formula; functional; remark; static dielectric constant
amorphous AlBSiON (19 at.% Al, 16.1 at.% B, 7.2 at.% Si, 39.3 at.% O and 18.5 at.% N); ML-r²SCAN; a learned potential made the glass; 6.82
amorphous zirconium yttrium lanthanum oxide (Zr0.57Y0.34La0.09O1.785); ML-r²SCAN; a learned potential made the glass; 22.4
amorphous Sb48Ge8Se44; ML-r²SCAN; a learned potential made the glass; 29.6
amorphous Hf-Ba-O (cation ratio Hf:Ba = 94:6); ML-r²SCAN; a learned potential made the glass; 18.4
amorphous Zr46Si31Ba13La10 oxide; ML-r²SCAN; a learned potential made the glass; 14.9
amorphous In-Sn-Ga-Zn-O (cation ratio In:Sn:Ga:Zn = 77:11:8:4); ML-r²SCAN; a learned potential made the glass; 15.7
amorphous ZrBSiON (15.5 at.% Zr, 11.7 at.% B, 10.6 at.% Si, 47.3 at.% O and 14.9 at.% N); ML-r²SCAN; a learned potential made the glass; 11.9
amorphous Hf61Si34Zr5 oxide; ML-r²SCAN; a learned potential made the glass; 12.4
amorphous Ge77Ti9Si7Bi7 oxide; ML-r²SCAN; a learned potential made the glass; 6.72
amorphous Te-Ge-Se-As (27 at.% Ge, 16 at.% Se and 14 at.% As, balance Te); ML-r²SCAN; a learned potential made the glass; 19.4
amorphous As-Se-Ge (17 at.% Se and 10 at.% Ge, balance As); ML-r²SCAN; a learned potential made the glass; 15.1
amorphous silicon boron scandium oxide (Si0.46B0.29Sc0.25O1.73); ML-r²SCAN; a learned potential made the glass; 6.25
amorphous K47Ge27W26 oxide; ML-r²SCAN; a learned potential made the glass; 7.8
amorphous Si56Zr19B14Ca11 oxide; ML-r²SCAN; a learned potential made the glass; 6.95
amorphous S75Sn25 oxide; ML-r²SCAN; a learned potential made the glass; 7.45
amorphous Se-Ge-Sb (41 at.% Ge and 13 at.% Sb, balance Se); ML-r²SCAN; a learned potential made the glass; 22.4
amorphous Zn64Hf15W15Sn6 oxide; ML-r²SCAN; a learned potential made the glass; 15.3
amorphous Te-Si-P-Se (32 at.% Si, 16 at.% P and 13 at.% Se, balance Te); ML-r²SCAN; a learned potential made the glass; 10.9
amorphous Al20.6La15.6Nb2.7O61.1; ML-r²SCAN; a learned potential made the glass; 16.3
amorphous Zn48Ga40Ag12 oxide; ML-r²SCAN; a learned potential made the glass; 12.5
amorphous aluminum zirconium titanium oxide (Al0.65Zr0.2Ti0.15O1.675); ML-r²SCAN; a learned potential made the glass; 13.8
amorphous SiZrON (31.5 at.% Si, 6.9 at.% Zr, 30.8 at.% O and 30.8 at.% N); ML-r²SCAN; a learned potential made the glass; 8.8
amorphous Sb-Se-Te (23 at.% Se and 14 at.% Te, balance Sb); ML-r²SCAN; a learned potential made the glass; 41.8
amorphous HfZnTiON (22.4 at.% Hf, 14.4 at.% Zn, 3.2 at.% Ti, 48.6 at.% O and 11.4 at.% N); ML-r²SCAN; a learned potential made the glass; 20.3
amorphous tin gallium zirconium indium oxide (Sn0.56Ga0.33Zr0.08In0.03O1.82); ML-r²SCAN; a learned potential made the glass; 14.3
amorphous SiAlON (26.6 at.% Si, 13.7 at.% Al, 31.6 at.% O and 28.1 at.% N); ML-r²SCAN; a learned potential made the glass; 7.5
amorphous Sn46Ga37W17 oxide; ML-r²SCAN; a learned potential made the glass; 13.0
amorphous Te-S-Ge-P (23 at.% S, 17 at.% Ge and 12 at.% P, balance Te); ML-r²SCAN; a learned potential made the glass; 17.9
amorphous AlZrSiON (38.6 at.% Al, 3.1 at.% Zr, 2.7 at.% Si, 27.8 at.% O and 27.8 at.% N); ML-r²SCAN; a learned potential made the glass; 10.6
amorphous potassium phosphorus silicon aluminum oxide (K0.34P0.23Si0.23Al0.2O1.505); ML-r²SCAN; a learned potential made the glass; 5.84
amorphous SiSrBAlON (23.7 at.% Si, 7.4 at.% Sr, 4.3 at.% B, 3.5 at.% Al, 50.1 at.% O and 11 at.% N); ML-r²SCAN; a learned potential made the glass; 6.88
amorphous Hf41La31Al28 oxynitride with 47% N; ML-r²SCAN; a learned potential made the glass; 20.9